Estimated by a model fitted to DFT

GaP, defect pair of boron incorporated on the gallium sublattice and arsenic incorporated on the gallium sublattice by ML-predicted hybrid DFT (HSE06) → pair binding energy for neutral defects (isolated defects minus complex) 0.18 eV
rutile SnO2 in P4_2/mnm, defect pair of an interstitial vanadium atom and carbon incorporated on the oxygen sublattice by estimated hybrid DFT (HSE06) → pair binding energy for C(O) (q = -1) + vanadium(i) (q = +2) → (C(O)-vanadium(i)) (q = +1) (isolated defects minus complex) 2.32 eV
BN in F-43m, defect pair of an interstitial copper atom and niobium incorporated on the boron sublattice by ML-estimated hybrid DFT (HSE06) → pair binding energy for Nb(B) (q = 0) + Cu(i) (q = 0) → (Nb(B)-Cu(i)) (q = 0) (isolated defects minus complex) 2.11 eV
theta-Al2O3, defect pair of strontium incorporated on the aluminum sublattice and niobium incorporated on the aluminum sublattice by estimated hybrid DFT (HSE06) → pair binding energy for Nb(Al) (q = +2) + Sr(Al) (q = -1) → (Nb(Al)-Sr(Al)) (q = +1) (isolated defects minus complex) 1.22 eV
cubic BAs in F-43m, Nb on B's site next to Zn on B's site by surrogate hybrid DFT (HSE06) → pair binding energy for Nb(B) (q = +1) + Zn(B) (q = -1) → (Nb(B)-Zn(B)) (q = 0) (isolated defects minus complex) 0.54 eV
CaF2 in Fm-3m, B on Ca's site next to La on Ca's site by ML-hybrid DFT (HSE06) → pair binding energy for B(Ca) (q = -2) + La(Ca) (q = 0) + e⁻ → (B(Ca)-La(Ca)) (q = -3) (isolated defects minus complex) 1.49 eV
ZnO, defect pair of an interstitial lithium atom and arsenic incorporated on the oxygen sublattice by ML-estimated hybrid DFT (HSE06) → pair binding energy for neutral defects (isolated defects minus complex) 1.79 eV
Si, defect pair of a substitutional titanium dopant and a substitutional platinum dopant by ML-estimated hybrid DFT (HSE06) → pair binding energy for Pt(Si) (q = 0) + Ti(Si) (q = 0) → (Pt(Si)-Ti(Si)) (q = 0) (isolated defects minus complex) 0.58 eV
hexagonal La2O3 in P-3m1, defect pair of tellurium incorporated on the oxygen sublattice and rhenium incorporated on the lanthanum sublattice by ML-estimated hybrid DFT (HSE06) → pair binding energy for neutral defects (isolated defects minus complex) 1.45 eV
alpha-quartz SiO2 in P3_221, defect pair of an oxygen interstitial and carbon incorporated on the oxygen sublattice by estimated hybrid DFT (HSE06) → pair binding energy for C(O) (q = +1) + O(i) (q = 0) → (C(O)-O(i)) (q = +1) (isolated defects minus complex) 5.59 eV
beta-Ga2O3 in C2/m, Ti on Ga's site next to interstitial Mn by ML-estimated hybrid DFT (HSE06) → pair binding energy for Ti(Ga) (q = 0) + Mn(i) (q = 0) → (Ti(Ga)-Mn(i)) (q = 0) (isolated defects minus complex) 0.2 eV
zinc blende Si0.5Ge0.5, defect pair of antimony incorporated on the germanium sublattice and nitrogen incorporated on the germanium sublattice, alloy in an ordered configuration by ML-predicted hybrid DFT (HSE06) → pair binding energy for EF at the VBM (isolated defects minus complex) -0.14 eV